Within ML-r2SCAN+rVV10, amorphous SnSbTe (atomic ratio Sn:Sb:Te = 38:11:51) (remark: a learned potential made the glass) is found to have a formation energy of -0.08 eV/atom.
Within ML-r2SCAN+rVV10, amorphous Al–Zn–Ge–O (15.1 at.% Al, 15.1 at.% Zn, 10.6 at.% Ge and 59.1 at.% O) (remark: a learned potential made the glass) is found to have a formation energy of -2.25 eV/atom.
amorphous Zr–Si–Ti–O (20.7 at.% Zr, 6.7 at.% Si, 6 at.% Ti and 66.7 at.% O) was studied in ML-r2SCAN+rVV10 (remark: a learned potential made the glass), where its formation energy equals -3.45 eV/atom.
Within ML-r2SCAN, amorphous AlScB (atomic ratio Al:Sc:B = 62:31:7) (remark: a learned potential made the glass) is found to have a formation energy of -0.24 eV/atom.
amorphous CoNbHf (atomic ratio Co:Nb:Hf = 83:9:8) was studied in ML-r2SCAN (remark: a learned potential made the glass), where its formation energy equals 0.03 eV/atom.
amorphous Se55Al29Sn10Na6 oxide was studied in ML-r2SCAN+rVV10 (remark: a learned potential made the glass), where its formation energy equals -1.76 eV/atom.
amorphous TiTeS (atomic ratio Ti:Te:S = 46:10:44) was studied in ML-r2SCAN+rVV10 (remark: a learned potential made the glass), where its formation energy equals -1.13 eV/atom.
amorphous SiNSeH (atomic ratio Si:N:Se:H = 59:8:6:27, ρ = 2.322 g/cm³) was studied in ML-r2SCAN+rVV10 (remark: a learned potential made the glass), where its formation energy equals 0.03 eV/atom.
amorphous CaTiFe (atomic ratio Ca:Ti:Fe = 44:40:16) was studied in ML-r2SCAN (remark: a learned potential made the glass), where its formation energy equals 0.21 eV/atom.
Within ML-r2SCAN+rVV10, amorphous Zr–Pb–O (31.7 at.% Zr, 2.4 at.% Pb and 65.9 at.% O) (remark: a learned potential made the glass) is found to have a formation energy of -3.56 eV/atom.
Within ML-r2SCAN+rVV10, amorphous Sc–Ga–In–O (19.6 at.% Sc, 10 at.% Ga, 10.4 at.% In and 60 at.% O) (remark: a learned potential made the glass) is found to have a formation energy of -2.80 eV/atom.
amorphous Zr–Al–In–O (27.3 at.% Zr, 4.1 at.% Al, 3.1 at.% In and 65.5 at.% O) was studied in ML-r2SCAN+rVV10 (remark: a learned potential made the glass), where its formation energy equals -3.48 eV/atom.
amorphous Mo92Te8 oxynitride with 39% N was studied in ML-r2SCAN+rVV10 (remark: a learned potential made the glass), where its formation energy equals -1.56 eV/atom.
amorphous Al48Hf28Ta24 oxide was studied in ML-r2SCAN+rVV10 (remark: a learned potential made the glass), where its formation energy equals -3.31 eV/atom.
amorphous B–Al–Mg–Si–O–N (20.5 at.% B, 13.5 at.% Al, 6.5 at.% Mg, 3 at.% Si, 42.4 at.% O and 14.1 at.% N) was studied in ML-r2SCAN+rVV10 (remark: a learned potential made the glass), where its formation energy equals -2.36 eV/atom.
amorphous La–B–K–O (23.1 at.% La, 14.9 at.% B, 3.3 at.% K and 58.7 at.% O) was studied in ML-r2SCAN+rVV10 (remark: a learned potential made the glass), where its formation energy equals -3.33 eV/atom.
Within ML-r2SCAN, amorphous NiMgB (atomic ratio Ni:Mg:B = 30:4:66) (remark: a learned potential made the glass) is found to have a formation energy of -0.01 eV/atom.
Within ML-r2SCAN+rVV10, amorphous Al–Ga–Ge–O (26 at.% Al, 10.2 at.% Ga, 3.1 at.% Ge and 60.6 at.% O) (remark: a learned potential made the glass) is found to have a formation energy of -2.75 eV/atom.
Within ML-r2SCAN+rVV10, amorphous Hf63Zr23P9Al5 oxide (remark: a learned potential made the glass) is found to have a formation energy of -3.57 eV/atom.
Within ML-r2SCAN+rVV10, amorphous In–Si–Zn–O (18.2 at.% In, 11.9 at.% Si, 9.5 at.% Zn and 60.5 at.% O) (remark: a learned potential made the glass) is found to have a formation energy of -2.15 eV/atom.
amorphous GaGeTe (atomic ratio Ga:Ge:Te = 19:36:45) was studied in ML-r2SCAN+rVV10 (remark: a learned potential made the glass), where its formation energy equals -0.06 eV/atom.
Within ML-r2SCAN+rVV10, amorphous B28Zr26Ba23Si23 oxide (remark: a learned potential made the glass) is found to have a formation energy of -3.17 eV/atom.
amorphous AsTeS (atomic ratio As:Te:S = 30:46:24) was studied in ML-r2SCAN+rVV10 (remark: a learned potential made the glass), where its formation energy equals 0.06 eV/atom.
amorphous FeAlCrSi (atomic ratio Fe:Al:Cr:Si = 41:35:15:9) was studied in ML-r2SCAN (remark: a learned potential made the glass), where its formation energy equals 0.00 eV/atom.
amorphous Zr62Hf33Co5 oxide was studied in ML-r2SCAN+rVV10 (remark: a learned potential made the glass), where its formation energy equals -3.63 eV/atom.
amorphous TiW (atomic ratio Ti:W = 53:47) was studied in ML-r2SCAN (remark: a learned potential made the glass), where its formation energy equals 0.21 eV/atom.
Within ML-r2SCAN+rVV10, amorphous Si49K31Cu20 oxide (remark: a learned potential made the glass) is found to have a formation energy of -2.54 eV/atom.
amorphous Nb–Si–O (27.3 at.% Nb, 1.4 at.% Si and 71.2 at.% O) was studied in ML-r2SCAN+rVV10 (remark: a learned potential made the glass), where its formation energy equals -2.84 eV/atom.
Within ML-r2SCAN+rVV10, amorphous Sn58Zn22Si14In6 oxide (remark: a learned potential made the glass) is found to have a formation energy of -1.89 eV/atom.
amorphous Si–Ba–O (31.7 at.% Si, 2.4 at.% Ba and 65.9 at.% O) was studied in ML-r2SCAN+rVV10 (remark: a learned potential made the glass), where its formation energy equals -3.01 eV/atom.
amorphous Nb–La–O–N (30.8 at.% Nb, 2 at.% La, 41.7 at.% O and 25.5 at.% N) was studied in ML-r2SCAN+rVV10 (remark: a learned potential made the glass), where its formation energy equals -2.24 eV/atom.
amorphous MoSbTe (atomic ratio Mo:Sb:Te = 18:30:52) was studied in ML-r2SCAN+rVV10 (remark: a learned potential made the glass), where its formation energy equals -0.08 eV/atom.